Machine-learning estimates, not calculations

According to ML-HSE06, C on N's site next to Nb on Ga's site in hexagonal GaN (remark: shallow levels aren't counted) has a (+1/0) level measured from the valence band maximum of 2.8 eV.
At the ML-predicted HSE06 level, substitutional niobium on the calcium sublattice next to substitutional yttrium on the calcium sublattice in fluorite CaF2 (remark: shallow levels aren't counted) shows a transition level for +3/+2 relative to the VBM of 3.92 eV.
According to ML-HSE06, substitutional Se on the Si site with substitutional As on the Si site as its nearest neighbour in SiGe, ordered as zinc blende (the real alloy is random) (remark: shallow levels aren't counted) has a +2/+1 level relative to the VBM of 0.41 eV.
According to ML-HSE06, the Cl_i-Cr_i pair in wurtzite AlN [P63mc] (remark: shallow levels aren't counted) has an energy of the +2/+1 transition above the valence band top of 2.22 eV.